Output of a DFT surrogate (not simulated directly):

[ML-DFT-r2SCAN] Hf3ScV26Sb2C27 (P4/mbm): enthalpy of formation = -0.55 eV atom⁻¹
[ML-r2SCAN+rVV10] Sr3Hf5InCo4Rh3 (No. 123): enthalpy of formation = -0.40 eV atom⁻¹
[ML-r2SCAN+U] MgZrCrFeF12 (P4/mbm): enthalpy of formation = -3.39 eV atom⁻¹
[ML-r2SCAN+rVV10] Ce8Sc4Se3S6 (No. 11): enthalpy of formation = -1.86 eV atom⁻¹